Estimated by a model fitted to DFT

Task: estimate the ML-estimated r2SCAN+rVV10 result for a monoclinic Co2Al9(001)/cubic PbSe(100) junction (remark: this method failed a lab check: work of separation).
Answer: separation work 1.17 J/m2

Task: estimate the ML-estimated r2SCAN+rVV10 result for a tetragonal YSi2(103)/cubic Si(100) junction (remark: this method failed a lab check: work of separation).
Answer: separation work 1.81 J/m2

Q: What does ML-estimated r2SCAN+rVV10 give for a cubic Rh2P(111)/tetragonal Ca2ZnN2(110) junction (remark: this method failed a lab check: work of separation)?
A: The separation work is 1.77 J/m2.

Task: estimate the ML-estimated r2SCAN+rVV10 result for an orthorhombic Cr3C2(100)/orthorhombic SrZrO3(010) junction (remark: this method failed a lab check: work of separation).
Answer: separation work 2.35 J/m2

Q: What does ML-estimated r2SCAN+rVV10 give for a TiSi2(010) [Cmcm]/hexagonal Er(10-11) junction?
A: The separation work is 3.47 J/m2.

Q: What does ML-estimated r2SCAN+rVV10 give for a cubic Rb2PbCl6(111)/tetragonal HfO2(101) junction?
A: The separation work is 0.46 J/m2.

Task: estimate the ML-estimated r2SCAN+rVV10 result for Ca(001) on LiGaO2(100) (β-NaFeO2 structure) (remark: this method failed a lab check: a work of adhesion's change between two substrates).
Answer: ideal work of separation (W_sep) 2.37 J/m2

Task: estimate the ML-estimated r2SCAN+rVV10 result for a hexagonal Nb2AlC(0001)/cubic NiSi2(110) junction.
Answer: separation work 4.45 J/m2

Q: What does ML-estimated r2SCAN+rVV10 give for a cubic TbHg(111)/cubic Ge(111) junction (remark: this method failed a lab check: work of separation)?
A: The separation work is 2.3 J/m2.

Task: estimate the ML-estimated r2SCAN+rVV10 result for a cubic NiMnSb(110)/cubic TiPtGe(100) junction (remark: this method failed a lab check: work of separation).
Answer: separation work 2.45 J/m2

Q: What does ML-estimated r2SCAN+rVV10 give for a hexagonal NbB2(0001)/tetragonal MnAl(001) junction?
A: The separation work is 5.21 J/m2.

Q: What does ML-estimated r2SCAN+rVV10 give for a monoclinic MgWO4(110)/cubic CdS(110) junction?
A: The separation work is 0.44 J/m2.